Estimates from a network trained on simulations for possibly hypothetical materials

When Ti3Rh5 on GaN(0001) is calculated with ML-r2SCAN with HSE06 band edges (remark: this method failed a lab check), the electron barrier is 0.86 eV.
When monoclinic La2NbN3 in C2/c, No. 15 is calculated with ML-r²SCAN, the bulk modulus is 133 GPa.
When a (10-11)-oriented surface of hexagonal PrGaSi in P-6m2, No. 187 is calculated with ML-BEEF-vdW, on RPBE's structures, the adsorption energy of H by BEEF-vdW is -0.22 eV.
We ran ML-HSE06+SOC on In0.1875Ga0.8125As0.25Sb0.75/In0.125Al0.875As0.6875Sb0.3125 on In0.1875Ga0.8125Sb(001) (remark: this method failed a lab check) and found that its hole barrier from the first layer into the second is 0.46 eV.